Neural-network predictions for materials that may not exist

We ran ML-r²SCAN with HSE06 band edges on a Ba antisite on the Ta site (Ba$_{Ta}$) in TaBa$_2$N$_3$ (C2/c) (in the growth regime where the defect forms most readily) (remark: further charges may be stable) and found that its formation energy in the 0 charge state with the Fermi level at the valence band maximum is 3.49 eV.
We ran ML-r²SCAN with HSE06 band edges on N at the Se position (N$_{Se}$) in Al$_2$Cu$_2$TeSe$_3$ (C2) (in the growth regime where the defect forms most readily) (remark: further charges may be stable) and found that its formation energy in the 0 charge state with the Fermi level at the valence band maximum is 2.92 eV.
We ran ML-r²SCAN with HSE06 band edges on Al at the P position (Al$_{P}$) in Ir$_2$CaP$_2$ (P3$_2$21) (in the growth regime where the defect forms most readily) (remark: further charges may be stable) and found that its formation energy in the 0 charge state with the Fermi level at the valence band maximum is 0.91 eV.
When Cl at the O position (Cl$_{O}$) in orthorhombic antiperovskite Sr$_3$SiO (in the growth regime where the defect forms most readily) is calculated with ML-r²SCAN+rVV10 with HSE06 band edges (remark: further charges may be stable), the formation energy in the 0 charge state with the Fermi level at the valence band maximum is 1.88 eV.